Machine-learning estimates, not calculations

When the first-neighbour pair formed by a single Zr atom replacing Hf and one Be atom in an interstitial position in hafnon, HfSiO4 is calculated with ML-estimated HSE06, the binding energy of the -2 complex is 0.58 eV.

When the -1 state of the Au_Si–V_Si complex in silicon is calculated with ML-r2SCAN, the migration enthalpy is 1.41 eV.